Surrogate-model predictions for known or invented materials:

IrRh (0001) (P6̄m2) by ML-r2SCAN → r2SCAN-calculated adsorption energy E_ads for H₂O -0.56 eV
Al₅Sc₃O₁₂ (R3̄) by ML-r2SCANh → E_form -3.52 eV/atom
β-Al₀.₂₅In₀.₂₅Ga₁.₅O₃/β-(In₀.₁₂₅Ga₀.₈₇₅)₂O₃ interface, (2̄01) orientation, at the in-plane lattice constant of β-Al₀.₅In₀.₂₅Ga₁.₂₅O₃ by an ML model of a dielectric-dependent hybrid with spin–orbit coupling (remark: this method failed a lab check) → valence band offset ΔEv (positive if lower in the second layer) -0.01 eV
ScRu5Pd4 (C2/m), neutral Pd vacancy, Pd-rich by ML-r2SCAN → defect formation energy 1.58 eV
CaBa₃N₂Br₂ (Cm) by ML-r2SCAN+rVV10 → E_form -1.51 eV/atom
P2₁/m MoTe₂(001)/C2/c Y₂SiO₅(101̄) interface by ML-r2SCAN+rVV10 (remark: this method failed a lab check) → W_sep 0.35 J m⁻²
In₄ScN₅ (Pm) by ML-r2SCAN → predicted E_gap 0.65 eV
amorphous Cu91Sr9 oxide by ML-r2SCAN+rVV10 (remark: a learned potential made the glass) → tensile modulus 68 GPa
Ga/Ge-doped ZnO glass (6 cation % Ga and 6 cation % Ge) by ML-r2SCAN+rVV10 (remark: a learned potential made the glass) → formation energy -1.59 eV/atom
MoVYK₃Br₁₂ (Pnma) by ML-r2SCAN+U+rVV10 → E_form -1.60 eV/atom
amorphous C73H12Si9N6 at 2.643 g/cm³ by ML-r2SCAN+rVV10 (remark: a learned potential made the glass) → formation energy 0.35 eV/atom
Al₃B (Cmcm) by ML-r2SCAN → plasma frequency 6.34 eV
InCu₂BSe₄ (I4̄), point defect Se_B by ML-r2SCAN with HSE06 band edges (remark: further charges may be stable) → charge-state transition level (0/-1) referenced to the VBM 0.87 eV
F-43m BN(110) on C2/m NiPS3(001) by ML-r2SCAN+rVV10 (remark: this method failed a lab check) → W_sep 0.33 J m⁻²
SnZr₂La₁₂SbN₁₁ (Immm) by ML-r2SCAN → predicted E_gap 0.00 eV
Pd₂Co₃Fe₆LuY₃ (1 0 0) (I4mm) by ML-r2SCAN → surface energy 1.70 J m⁻²
Rh₂CaO₄ (P1̄), point defect V_Rh[0], rhodium chemical potential at its upper limit by ML-r2SCAN → defect formation energy 1.76 eV
In0.25Al0.125Ga0.625As/In0.125Ga0.875P on GaAs0.5P0.5(110) by ML-HSE06 with spin–orbit coupling (remark: this method failed a lab check) → conduction band offset ΔEc (positive if lower in the first layer) 0.39 eV
Cmcm Pd₃S(001)/Pm3̄m Ca₃SnO(110) interface by ML-r2SCAN+rVV10 with HSE06 band edges (remark: this method failed a lab check) → electron barrier height 0.72 eV
PtZr₂Y₆Se₁₄ (C2/m) by ML-r2SCAN → directionally averaged lattice thermal conductivity κl at 300 K for a monoisotopic composition (Peierls–Boltzmann equation, r2SCAN) 1.35 W m-1 K-1
Mg4ZnS5 (R3m), S on Mg's site by ML-r2SCAN+rVV10 with HSE06 band edges (remark: further charges may be stable) → charge-state transition level (+1/0) referenced to the VBM 1.02 eV
Zr16PO31 (P1), (001) surface by ML-r2SCAN → surface energy 1.15 J m⁻²
Pt₄Sb (I4/m) by ML-r2SCAN → E_form -0.13 eV/atom
Al0.25Ga0.75N/In0.3125Al0.6875N on GaN(10−10) by ML-HSE06 with spin–orbit coupling (remark: this method failed a lab check) → valence band offset ΔEv (positive if lower in the second layer) -0.08 eV